{"compound": "glassy Ta-Sn-Si-O (cation ratio Ta:Sn:Si = 73:14:13)", "method": "an ML model of a learned potential", "density [g/cm³]": 5.69}